Estimated by a model fitted to DFT

| Formula | Symmetry | System | Theory | Remark | Result |
|---|---|---|---|---|---|
| wurtzite AlN | P63mc | In on Al's site next to O on N's site | ML-predicted HSE06 hybrid DFT | shallow levels aren't counted | trap level Et − Ev (+/-) 4.61 eV |
| monoclinic HfO2 | P21/c | Ba on Hf's site next to interstitial N | ML-HSE06 hybrid DFT | - | binding energy Eb (n-type limit, EF = Ec, > 0 is attractive) -0.73 eV |
| C | Fd-3m | Ge on C's site next to interstitial Cl | estimated HSE06 hybrid DFT | shallow levels aren't counted | trap level Et − Ev (+/0) 2.88 eV |
| zinc oxide | - | Cu–Ge defect pair (Cuᵢ–Ge_Zn) | ML-HSE06 hybrid DFT | shallow levels aren't counted | trap level Et − Ev (3+/+) 1.79 eV |